Neural-network predictions for materials that may not exist (not first-principles results):

[ML-r²SCAN] Zr24Ta7VN32 (#12): bulk modulus B = 269 GPa
[ML-r2SCAN+rVV10] Mg3B2 (#164): bulk modulus B = 66 GPa
[ML-r²SCAN] Ca7Al2Zn28Ga22 (#123): bulk modulus B = 70 GPa
[ML-r²SCAN] Pd5Au (#65): bulk modulus B = 179 GPa
[ML-r²SCAN] Ag4TeO4(SO4) (#15): bulk modulus B = 63 GPa
[ML-r²SCAN] RuGe4P4 (#1): bulk modulus B = 111 GPa
[ML-r²SCAN] ThCo2Ge2 (#139): bulk modulus B = 137 GPa
[ML-r²SCAN] La2ScGaS6 (#14): bulk modulus B = 83 GPa